Estimates, from a fitted model

# ML-estimated melting point [K]; ML-estimated enthalpy of formation [eV/at.]; ML-estimated thermal conductivity [W/(cm K)]
HfZn$_3$ 1400 -0.29 0.381
Bi$_2$AsSe$_3$ 870 -0.27 0.0057
Ti3Sn2 1800 -0.49 0.0343
LaCu$_3$PdZn 1200 -0.35 0.278
SmTa$_4$B$_{10}$ 3200 -0.71 0.445
Al$_2$Fe 1500 -0.30 0.092
PF3 180 -2.43 0.0172
ScAsO$_4$ 1700 -2.58 0.093